* FrVTeO6 (P-31c, trigonal): ML-r2SCAN shifted to the HSE06 gap long-wavelength Δn 0.139
* NaCaLaH6 (P-6, hexagonal): ML-r2SCAN shifted to the HSE06 gap long-wavelength Δn 0.027
* lanthanum vanadate (I41/amd, tetragonal): ML-r2SCAN shifted to the HSE06 gap long-wavelength Δn 0.163
* TlRbGeSe3 (P-1, triclinic): ML-r2SCAN+rVV10 shifted to the HSE06 gap long-wavelength Δn 0.201
* Na2LiCl3 (Pmc21, orthorhombic): ML-r2SCAN shifted to the HSE06 gap with spin–orbit coupling long-wavelength Δn 0.0045
* CaIn4Se7 (Pmn21, orthorhombic): ML-r2SCAN+rVV10 shifted to the HSE06 gap long-wavelength Δn 0.080
* NaBr11 (P-1, triclinic): ML-r2SCAN+rVV10 shifted to the HSE06 gap long-wavelength Δn 1.04
* NaSn2CeBr8 (P2/m): ML-r2SCAN+U shifted to the HSE06 gap long-wavelength Δn 0.060
* SrPbGeO5 (P-1, triclinic): ML-r2SCAN shifted to the HSE06 gap long-wavelength Δn 0.074
* Ag2CuFeO4 (Cmcm, orthorhombic): ML-r2SCAN+U+rVV10 shifted to the HSE06 gap long-wavelength Δn 0.41
* Ag3In3SiTe8 (P-4, tetragonal): ML-r2SCAN+rVV10 shifted to the HSE06 gap long-wavelength Δn 0.0144
* Nb(SeO4)2F (P-3m1, trigonal): ML-r2SCAN shifted to the HSE06 gap long-wavelength Δn 0.072
* Sr2ZrO4 (I4/mmm, tetragonal): ML-r2SCAN shifted to the HSE06 gap long-wavelength Δn 0.040
* Bi2InNbO7 (Imma): ML-r2SCAN shifted to the HSE06 gap long-wavelength Δn 0.055
* WBr2Cl2 (C2/m, monoclinic): ML-r2SCAN+U+rVV10 shifted to the HSE06 gap long-wavelength Δn 0.264
* WLaO5 (P21/c, monoclinic): ML-r2SCAN+U shifted to the HSE06 gap long-wavelength Δn 0.098
* C18H16Br2 (P-1, triclinic): ML-r2SCAN+rVV10 shifted to the HSE06 gap long-wavelength Δn 0.36
* CsMgVI6 (C2, monoclinic): ML-r2SCAN+U+rVV10 shifted to the HSE06 gap long-wavelength Δn 0.071
* BaCa(SO4)2 (P-3m1, trigonal): ML-r2SCAN shifted to the HSE06 gap long-wavelength Δn 0.0182
* Nd(SeO3)Cl (Pbca, orthorhombic): ML-r2SCAN+rVV10 shifted to the HSE06 gap long-wavelength Δn 0.093
* Mg6ScV3In2F16 (P1, triclinic): ML-r2SCAN+rVV10 shifted to the HSE06 gap long-wavelength Δn 0.081
* Tl3PtF6 (P21/c, monoclinic): ML-r2SCAN shifted to the HSE06 gap long-wavelength Δn 0.0255
* ClC(NCl2)2SnI3 (Amm2, orthorhombic): ML-r2SCAN shifted to the HSE06 gap long-wavelength Δn 0.32
* BaCaBi4O8 (R3m): ML-r2SCAN shifted to the HSE06 gap long-wavelength Δn 0.031
* Fe2GaIrO6 (R3, rhombohedral): ML-r2SCAN+U shifted to the HSE06 gap long-wavelength Δn 0.075
* Ba15La6Al2Sb18 (C2/c, monoclinic): ML-r2SCAN shifted to the HSE06 gap long-wavelength Δn 0.120
* In4SnSe2S6 (Cm, monoclinic): ML-r2SCAN shifted to the HSE06 gap long-wavelength Δn 0.056
* Cs4Sr3F10 (I4/mmm, tetragonal): ML-r2SCAN shifted to the HSE06 gap long-wavelength Δn 0.0017
* Na3Np2SiS6 (C2/m, monoclinic): ML-r2SCAN shifted to the HSE06 gap long-wavelength Δn 0.71
* BaSrSn2P4O16 (P-1, triclinic): ML-r2SCAN shifted to the HSE06 gap long-wavelength Δn 0.0225
* Cs3LiPb3O8 (C2221, orthorhombic): ML-r2SCAN shifted to the HSE06 gap long-wavelength Δn 0.063
* NaFe(CN)3 (R-3, rhombohedral): ML-r2SCAN shifted to the HSE06 gap long-wavelength Δn 0.052